Surrogate-model predictions

formula, system, method, activation energy for migration [eV]
4H-SiC, Co interstitial in the +2 charge state, ML-HSE06, 2.4